Approximate values from a learned model for possibly hypothetical materials (not calculations).

Calculations on the (10-12) facet of Sr10V7RhCl2O28 in P63/m, hexagonal (from the bulk band edges) with ML-r2SCAN+U yield an ionization energy of 5.3 eV. With ML-DFT-r2SCAN, we obtain for LaCoTa2N4 in Cmcm, orthorhombic a formation energy of -1.2 eV per atom. With ML-DFT-r2SCAN, we obtain for Fe3Sn3As4P4 in Fmm2, orthorhombic a formation energy of -0.1 eV per atom. With an ML model of a dielectric-dependent hybrid+SOC, we obtain for the NaSbO3/PbGeO3 interface, coherently strained to (001)-oriented LSAT (remark: this method failed a lab check) a hole barrier from the first layer into the second of -1.7 eV. Calculations on Nb16B15 in Cmcm with ML-DFT-r2SCAN yield a predicted band gap of 0.0 eV. Calculations on Au and Al on each other's sites in ScAuAl in P-62m (charge: 0) with ML-DFT-r2SCAN yield an energy to exchange two nearby atoms of 1.1 eV. Calculations on a bromine atom occupying a selenium lattice site in BiRhSe in P213, cubic with ML-r2SCAN with HSE06 band edges (remark: further charges may be stable) yield a transition level above valence band (+1/0) of 0.7 eV. With ML-r2SCAN+rVV10 with HSE06 band edges, we obtain for monoclinic HfS3(001) on cubic ScNiSb(110) a valence offset (film less substrate) of -1.5 eV.